Machine-learning estimates, not calculations

Crystal & Space group & Case & Theory & Remark & Result \\
\hline
zincite (ZnO) & - & Nb on Zn's site next to Sn on Zn's site & ML-HSE06 & shallow levels aren't counted & +3/+2 level, VBM-referenced 1.72 eV \\
rutile SnO2 & - & Hf_Sn-Cl_i pair & estimated HSE06 & - & complex binding energy with E_F at the valence band's top 0.32 eV \\
monoclinic ZrO2 & P21/c & 1NN complex of C at a site normally held by Zr with the As_Zr substitutional defect & estimated HSE06 & shallow levels aren't counted & +1/-1 ionization level above the VBM 3.1 eV \\
4H-SiC & P63mc & Si-on-C substitution and Mn at a site normally held by Si on neighbouring sites & surrogate HSE06 & shallow levels aren't counted & charge transition level (+3/+2) below the conduction band minimum 3.02 eV \\